crystal & space group & case & method & remark & result \\
\hline
Be₄Tm₆S₁₃ (beryllium thulium sulfide) & I4̄3m & - & ML-r²SCAN & - & K_0 79 GPa \\
Sc3GaO6 & R-3 & interstitial Sc & ML-HSE & further charges may be stable & E(0/+) - E_VBM 5.5 eV \\
amorphous lutetium-germanium-arsenic-selenium (6 at.% Lu, 11 at.% Ge, 41 at.% As and 42 at.% Se) & - & - & ML-r2SCAN with HSE06's shift & a learned potential made the glass; this method failed a lab check & predicted band gap energy by the Tauc method 1.4 eV \\
AgAsS₂ & C2/c & - & ML-r2SCAN and r2SCAN+rVV10 & - & ε(0) 11 \\
Li/BeTe(110) interface & - & - & ML-r²SCAN & - & interface energy per unit area -3.1 J m-2 \\
two-layer Sn₂As₂S₅ & - & - & ML-r2SCAN+rVV10 & this method failed a lab check & work of separation W_sep 0.30 J m-2 \\
Sr₃Ca₁₂La intermetallic & P4/mmm & - & ML-r²SCAN & - & rigidity modulus 9 GPa \\
BeZnPo₂ & I4̄2d & (100) surface plane & ML-r²SCAN & - & surface energy 0.4 J m-2 \\